Estimates for ideal, clean interfaces

I4/mmm TaNi2(001) on Cmcm CaSO4(010)
functional: ML-predicted r²SCAN+rVV10
remark: this method failed a lab check: work of separation
work of separation: 0.73 J/m^2

Pmn21 WTe2(001) on Fm-3m BaSe(100)
functional: ML-predicted r²SCAN+rVV10
remark: this method failed a lab check: work of separation
work of separation: 0.35 J/m^2

ferroelectric orthorhombic HfO2(100) on rhombohedral BaSnF6(10-10)
functional: ML-predicted r²SCAN+rVV10
work of separation: 1.34 J/m^2

In$_2$S$_3$(001) deposited on MoO$_3$(100)
functional: ML-predicted r²SCAN+rVV10
work of separation: 0.35 J/m^2